These notes report only estimates from a machine-learned model of what the named methods would give, not calculations or measurements. Some random noise has been added.

Method: ML-predicted HSE; property: pair binding energy (positive means attraction) for neutral defects; structure: the (Re(Ge)–B(i)) defect complex in diamond-cubic Ge (Fd-3m); value: about 2.3 eV.
Note on the Ca(Si)-Zn(i) complex in zinc-blende SiGe (ordered alloy structure): binding energy (positive if they attract) (between neutral defects) with ML-predicted HSE is 2.7 eV.
The entry for a substitutional Sn atom at the interface between La5Si3 (relaxed from COD 1531377) and SiGe(001) (remark: an idealized interface) records the ML-predicted r²SCAN best-site segregation energy (interface minus semiconductor interior) as about -0.4 eV.
The short answer is that the ML-predicted r²SCAN segregation energy (best interface site versus semiconductor bulk, negative values favour pile-up) for the N-on-Si substitution placed at the titanium monosilicide-on-SiGe(001) interface (remark: an idealized interface) is -2.8 eV.
The ML-predicted HSE value of the binding energy (positive if they attract) (between neutral defects) for Ni on Ge's site next to interstitial Ru in rutile GeO2 (P42/mnm) is 3.06 eV.
In ML-predicted HSE, the pairing energy for neutral defects (energy released on pairing) associated with Fe on Al's site next to interstitial Fe in wurtzite AlN (P63mc) is 1.07 eV.
[ML-predicted r2SCAN+rVV10] The relaxed interfacial work of separation for titanium aluminide (101) on fluorite-type nickel disilicide (111) with 9.0 atoms/nm² of P where the two meet (remark: this method has passed no lab check, and failed one on pairs that react) is 1.58 J m-2.
The ML-predicted HSE prediction for the binding energy (positive if they attract) (between neutral defects) of Re on Si's site next to interstitial C in zinc-blende SiGe (F-43m, an ordered alloy) is about 2.5 eV.
We consider WNi4 on germanium(111) with the In-on-Ge substitution at the interface (remark: an idealized interface), for which the ML-predicted r²SCAN interfacial segregation energy (energy at the preferred interface site, taking the semiconductor interior as zero) is -0.9 eV.
Modelling a complex of interstitial chlorine and zinc incorporated on the boron sublattice in hexagonal boron nitride with ML-predicted HSE, one finds that the E_bind (energy released on pairing) for neutral defects is 2.1 eV.
Within the ML-predicted HSE approximation, the incremental interstitial binding energy for the defect in diamond cubic Si made by adding an interstitial W atom to a monovacancy with three Bi substituted in its first shell (remark: all defects neutral) takes the value 1.50 eV.
Our ML-predicted r²SCAN estimate of the segregation energy (final minus initial energy as the dopant leaves the semiconductor interior for the best interface site) for an extra Co atom between lattice sites at the junction of gold (fcc) and germanium(110) (remark: an idealized interface) is -1.5 eV.
Our ML-predicted r²SCAN estimate of the segregation energy (minimum dopant energy over interface sites minus its energy within the semiconductor) for substitutional As on the Si site at the molybdenum (bcc)/silicon(001) interface (remark: an idealized interface) is -0.29 eV.
As for a substitutional antimony atom next to a substitutional tungsten atom in Si, the complex binding energy (neutral defects, positive = bound) with ML-predicted HSE comes out at about 1.23 eV.
Using ML-predicted r2SCAN+rVV10, we find that the film-substrate work of separation (including relaxation, with the impurity remaining on the surface where it is more stable) for the CuPd(110)/rutile-type iridium oxide (100) stack with 2.4 H atoms per square nanometre between the layers (remark: this method has passed no lab check, and failed one on pairs that react) is 2.15 J m-2.
